These calculated values have been blurred a little, so none is exact.

If you need the binding energy (positive if they attract) (As_N(0) + Mn_Ga(-1) → As_N–Mn_Ga(-1)) for the (As<sub>N</sub> + Mn<sub>Ga</sub>) complex in wurtzite gallium nitride, approximate r²SCAN gives 0.05 eV.
With approximate r²SCAN, the binding energy (positive if they attract) (As_Ga(0) + Te_As(+1) → As_Ga–Te_As(+1)) for the (As<sub>Ga</sub> + Te<sub>As</sub>) complex in zinc blende gallium arsenide (#216) is 0.53 eV.
We consider the (In<sub>Hf</sub> + Nb<sub>Hf</sub>) complex in monoclinic hafnia, for which the approximate HSE binding energy (positive if they attract) (In_Hf(-1) + Nb_Hf(-1) → In_Hf–Nb_Hf(-2)) is about -0.1 eV.
For Ca on Al's site next to Zr on Al's site in α-Al2O3 (R-3c), the binding energy (positive if they attract) (Ca_Al(-1) + Zr_Al(+1) → Ca_Al–Zr_Al(0)) expected from approximate r²SCAN is 1.13 eV.
In the case of the (Sr<sub>Hf</sub> + W<sub>Hf</sub>) complex in ordered Hf<sub>0.5</sub>Zr<sub>0.5</sub>O<sub>2</sub> (#7, ordered alloy phase) (remark: some electrons of Sr_Hf–W_Hf(-5) may be the host's own; Sr_Hf–W_Hf(-5) may not be converged; some electrons of W_Hf(-3) may be the host's own), the binding energy (positive if they attract) (Sr_Hf(-2) + W_Hf(-3) → Sr_Hf–W_Hf(-5)) from approximate PBE0 is -0.03 eV.
For a system consisting of the (P<sub>Si</sub> + V<sub>Si</sub>) complex in zinc blende Si<sub>0.5</sub>Ge<sub>0.5</sub> (#216, ordered alloy phase) (remark: P_Si–v_Si(-1) can rearrange into a lower defect; P_Si–v_Si can rearrange into a lower defect; P_Si(+1) can rearrange into a lower defect), the approximate HSE binding energy (positive if they attract) (Fermi level at mid-gap) is 0.53 eV.
